Estimated by a model fitted to DFT

Crystal & Symmetry & Case & Theory & Result \\
\hline
HfO2 & Pca21 & N(i), q = +3, polar orthorhombic & ML-predicted r2SCAN & migration barrier 0.94 eV \\
4H-SiC & P63mc & Na at a site normally held by C immediately neighbouring one As atom in place of a host Si atom & ML-predicted HSE06 & complex binding energy, As_Si(+1) + Na_C(+1) → As_Si–Na_C(+2) 0.61 eV \\